ML-r2SCAN meta-GGA gives Cs₂RbCd₂F₇ (#139) an effective mass of electrons of 0.51 m_0.
ML-r²SCAN+rVV10 predicts that Rb₂UCl₅O (#8) has an effective mass of electrons of 15.0 m_0.
ML-r2SCAN meta-GGA gives LiYVO₄ (#63) an effective mass of electrons of 4.3 m_0.
ML-r2SCAN meta-GGA predicts that LiTaSe₂ (#194) has an effective mass of electrons of 0.52 m_0.
ML-r²SCAN+rVV10 predicts that BaAg₂SiSeS₃ (#2) has an effective mass of electrons of 0.30 m_0.
ML-r2SCAN meta-GGA predicts that Na₄Np₃PuS₈ (#166) has an effective mass of electrons of 6.0 m_0.
ML-r²SCAN+U+rVV10 predicts that Cr(PH₃)F₃ (#39) has an effective mass of electrons of 1.49 m_0.
ML-r2SCAN meta-GGA predicts that AgRhO₂ (#166) has an effective mass of electrons of 0.52 m_0.
ML-r²SCAN+rVV10 predicts that Bi2RhS4Cl (C2/m) has an effective mass of electrons of 0.44 m_0.
ML-r2SCAN meta-GGA gives Pb2SiPuO6 (C2/m) an effective mass of electrons of 10.5 m_0.
ML-r²SCAN+rVV10 gives C₂H₆Cd₃Cl₆N₂O₂ (#2) an effective mass of electrons of 0.63 m_0.
ML-r²SCAN+rVV10 predicts that MgPtO₄·5H₂O (#2) has an effective mass of electrons of 2.9 m_0.
ML-r²SCAN+rVV10 predicts that Li3LaY2Sn6Se12 (P21/c) has an effective mass of electrons of 0.38 m_0.
ML-r2SCAN meta-GGA gives CaCuInS3 (P21/m) an effective mass of electrons of 0.39 m_0.
ML-r²SCAN+U gives CoMnO2 (Pna21) an effective mass of electrons of 0.45 m_0.
ML-r²SCAN+rVV10 gives Na₂Li₄MgU₂Br₁₆ (#2) an effective mass of electrons of 23.3 m_0.
ML-r²SCAN+rVV10 gives N₄H₁₂Cl₂PdS₂ (#14) an effective mass of electrons of 2.01 m_0.
ML-r2SCAN meta-GGA predicts that Ag₅ScF₈ (#82) has an effective mass of electrons of 0.56 m_0.
ML-r2SCAN meta-GGA predicts that SrTiTeO6 (P312) has an effective mass of electrons of 0.95 m_0.
ML-r²SCAN, without spin-orbit coupling, over all directions predicts that CaAg2GeS4 (Cm) has an effective mass of electrons of 0.274 m_0.
ML-r²SCAN+rVV10 predicts that Rb₃NaMg₄Cu₄Te₈ (#2) has an effective mass of electrons of 0.267 m_0.
ML-r²SCAN+U predicts that MgMnVO₄ (#20) has an effective mass of electrons of 10.0 m_0.
ML-r²SCAN+U gives Ag₅Sc₂F₁₂ (#12) an effective mass of electrons of 15.0 m_0.
ML-r2SCAN meta-GGA predicts that Sr₂InFeO₆ (#148) has an effective mass of electrons of 1.10 m_0.
ML-r2SCAN meta-GGA gives Ra₂LuTaO₆ (#225) an effective mass of electrons of 0.72 m_0.
ML-r2SCAN meta-GGA predicts that LiYOSe (P4/nmm) has an effective mass of electrons of 0.81 m_0.
ML-r2SCAN meta-GGA gives K₃LiSi₂O₆ (#12) an effective mass of electrons of 0.51 m_0.
ML-r2SCAN meta-GGA gives Cs₂AgClF₈ (#6) an effective mass of electrons of 15.6 m_0.
ML-r2SCAN meta-GGA predicts that Sr₄Mn₂Sb₂Te₅S₅ (#36) has an effective mass of electrons of 0.61 m_0.
ML-r²SCAN+rVV10 gives Ba₂₁BeIn₁₄Te₄₃ (#15) an effective mass of electrons of 0.73 m_0.
ML-r²SCAN+rVV10 predicts that C12H20N2OSi (P21) has an effective mass of electrons of 6.1 m_0.
ML-r2SCAN meta-GGA gives Y₇SiH₇O₉ (#14) an effective mass of electrons of 2.07 m_0.